Surrogate-model predictions

bixbyite In2O3, Ti_In-N_i complex by ML-estimated HSE06 => neutral binding energy 1.4 eV
4H-SiC, Ge on the Si sublattice and the Se-on-Si substitution on neighbouring sites by estimated HSE06 => reaction energy gain for Ge_Si(0) + Se_Si(0) → Ge_Si–Se_Si(0) 0 eV
theta-Al2O3, Ta_Al substitutional defect directly beside the H interstitial by estimated HSE06 => binding energy (positive if they attract) (Ta_Al(0) + H_i(-1) → Ta_Al–H_i(-1)) 0.85 eV
wurtzite GaN, Br on N's site next to Mo on Ga's site by ML-estimated HSE06 => binding energy (Fermi level at the valence band's top) -2.34 eV
baddeleyite-type HfO2, interstitial Be immediately neighbouring Se at a site normally held by O by estimated HSE06 => binding energy (positive if they attract) (Se_O(0) + Be_i(-2) → Se_O–Be_i(-2)) 0.67 eV
diamond cubic Si, first-neighbour pair formed by Al occupying one Si site and Pd at a site normally held by Si by ML-estimated HSE06 => binding energy in the neutral charge state 1.27 eV
InGaZnO4 (P2/m), lanthanum in place of one indium atom paired with substitutional phosphorus on the oxygen sublattice, an ordered alloy by ML-HSE06 => binding energy of the complex formed via La_In(0) + P_O(-1) → La_In–P_O(-1) -0.16 eV
rutile SnO2, substitutional Cu on the Sn site paired with Al at a site normally held by Sn at nearest-neighbour distance by ML-predicted HSE06 => binding energy of the -3 complex -0.34 eV
B4 ZnO, 1NN complex of Al at a site normally held by Zn with Be occupying one Zn site by ML-predicted HSE06 => equilibrium binding energy at the conduction band's bottom -0.02 eV
bulk 2H-MoS2, Sc on Mo's site next to interstitial Be by ML-estimated HSE06 => binding energy (attraction positive) for Sc_Mo(-2) + Be_i(+2) → Sc_Mo–Be_i(0) 2.11 eV
monoclinic ZrO2 (P21/c), In-on-Zr substitution and a single Al atom replacing Zr on neighbouring sites by ML-HSE06 => binding energy for E_F pinned at the host's own trapped hole's level 1.22 eV
β-Ga2O3, substitutional Re on the Ga site and the Hf_Ga substitutional defect side by side by estimated HSE06 => binding energy when E_F lies at mid-gap -0.66 eV
α-quartz SiO2, complex of a Ca_Si substitution and an extra, interstitial Cu atom by surrogate HSE06 => binding energy with pair and constituents neutral 6.89 eV
hafnon, HfSiO4, Ti_Hf substitutional defect adjacent to the Be interstitial by estimated HSE06 => binding energy for E_F pinned at the valence band's top 0.32 eV
diamond, S on the C sublattice immediately neighbouring interstitial Cl by ML-predicted HSE06 => complex binding energy, S_C(+1) + Cl_i(0) → S_C–Cl_i(+1) 1.95 eV
zinc-blende InP, Ga on P's site next to K on In's site by estimated HSE06 => binding energy (Fermi level at the conduction band's bottom) -0.46 eV
cubic BN, Si at a B site next to an Y_B substitution by ML-predicted HSE06 => binding energy (positive if they attract) (Si_B(+1) + Y_B(0) → Si_B–Y_B(+1)) 0.01 eV
zinc-blende GaP (F-43m), Ga_i defect with Be at a site normally held by Ga as its nearest neighbour by surrogate HSE06 => binding energy (positive if they attract) (Be_Ga(-1) + Ga_i(+1) → Be_Ga–Ga_i(0)) 1.04 eV
rutile TiO2 (P42/mnm), O vacancy beside S at an O site by ML-predicted HSE06 => binding energy of the +6 complex 0.3 eV
rutile GeO2 (P42/mnm), complex of a Ga_Ge substitution and Mo at a Ge site by estimated HSE06 => binding energy for E_F pinned at the valence band's top 0.75 eV